Neural-network predictions for materials that may not exist:

Compound & Symmetry & Functional & Predicted absorption edge offset above E_g [eV] \\
\hline
tetragonal LaNpO2Br2 & I-42m & ML-r2SCAN shifted to the HSE06 gap & 0.091 \\
triclinic WCl5 & P-1 & ML-r2SCAN+U+rVV10 shifted to the HSE06 gap & 0.208 \\